Estimates, from a fitted model

# ML-estimated thermal conductivity κ [W m⁻¹ K⁻¹]; ML-estimated bulk modulus B [gigapascals]; ML-estimated heat of formation [eV/atom]
DySe = 20.8 84 -2.1
Tm2Ni2O5 [Pna21] = 3.27 165 -2.7
Ca5B3F19 = 2.65 47.3 -3.8
Na3Tb3Be2Cd2Te10 = 0.79 30.7 -1.0
PtI3 = 1.31 18.6 -0.22
CaMg0.94Fe0.06GeO4 = 2.96 99 -2.8
La2ZnS4 = 1.38 64 -2.0
Ba(InTe2)2 = 0.75 21.6 -0.9
BaLi2O2 = 2.80 71 -2.4
EuY2ClO4 [P4/mmm] = 3.70 93 -3.6
Pr3Ga5O12 = 6.4 162 -2.9
BaCe2Be2As4 = 1.55 61 -1.1
ordered Mg3CoSi0.5Ge1.5 = 17.7 78 -0.31
Rh3RbS6 = 3.79 56 -0.68
LiY0.96Lu0.04F4 = 5.3 82 -4.1
Ag3NbTe2.76Se1.24 = 0.72 22.3 -0.32
Ca6SbN3Cl6 = 1.76 42.6 -1.9
AgTl0.9Rb0.1I2 [I4/mcm] = 0.223 17.2 -0.53
LaSn1.8N0.2 = 9.2 62 -0.80
Tm3In5O12 = 6.5 165 -2.7
YbSiBi18Te24 = 0.72 36.1 -0.25
Mn3Ge2Te6 = 1.60 28.3 -0.34
Sc0.4Yb1.6Si2O7 = 3.90 155 -3.5
La3Ga5O12 = 4.62 138 -2.9
LiTe3Ge = 1.01 22.6 -0.41
BaMg2Sn2 = 18.4 38.6 -0.55
Nd3Mn4Sb3Se6O17 = 1.84 78 -1.9
SbC2S3NF8 = 0.99 10.0 -1.2
ordered Rb6SiSe4.75S0.25 = 0.53 16.2 -1.3
Cl4Pd = 3.26 15.7 -0.41
GeS0.6Se0.4 = 1.42 38.8 -0.33
Ga2S6SiSr = 0.96 45.9 -1.3